compound, space group, theory, result
Na2VO3, Pnma, ML-r²SCAN, wavenumber of the most intense infrared band 673 cm^-1
Pd6Fe5Sc, Immm, ML-r²SCAN, intensity reflection coefficient at 650 nm 58.7 %
AlZnAu6, C2/m, ML-r²SCAN, bulk resistivity × electron mean free path 10.8 ×10⁻¹⁶ Ω m²
BaMgSO4, Pc, ML-r2SCAN+U, total magnetic moment per atom 0.000 Bohr magnetons per atom
Nb3O7, P21/m, ML-r²SCAN, L* (CIELAB colour) 42.4
KBi4F13, I-4, ML-r²SCAN, bulk modulus 51 GPa
V6CrP, Pm-3, ML-r²SCAN, bare conduction-electron plasma energy Ep 2.52 eV
Ag4HgC2O7, Amm2, ML-r²SCAN, maximum energy harvesting figure of merit 1.75 GPa
CoIn2ZrO6, R3, ML-r2SCAN+U, bulk modulus 162 GPa
TbNbPb, P63mc, ML-r²SCAN, dielectric loss factor ε″ at 633 nm wavelength 21.1
La3Sc3Fe10Sn3, R3, ML-r²SCAN, current spin polarization 43 %
LiPd2Ga, P63/mmc, ML-r²SCAN, maximum plasma energy ħω_p 7.15 eV